Machine-learning estimates for possibly hypothetical materials:

compound; space group; theory; modulus of rigidity (G) [GPa]
YGa3N4; P2/m; ML-r2SCAN meta-GGA; 81
monoclinic HoO9Ta3; P21/m; ML-r2SCAN meta-GGA; 92
monoclinic GeS3Tl2; Pc; ML-r2SCAN+rVV10; 8.7
ScCo4Be8; Cm; ML-r2SCAN meta-GGA; 93